Surrogate-model predictions

Q: What does ML-r2SCAN+rVV10 give for a film of Tc (0001) on Ta4N5 (100)?
A: The work of interfacial separation is 3.59 J m-2.

Q: What does ML-r2SCAN+rVV10 give for a film of PdAs2 (100) on Y2BiO2 (001)?
A: The work of interfacial separation is 2.68 J m-2.

Q: What does ML-r2SCAN+rVV10 give for a film of LaPt2 (110) on Si (110) (remark: this method failed a lab check: work of separation)?
A: The work of interfacial separation is 2.98 J m-2.

Task: estimate the ML-r2SCAN+rVV10 result for a film of Nb2AlC (0001) on TaAs2 (10-1).
Answer: work of interfacial separation 3.28 J m-2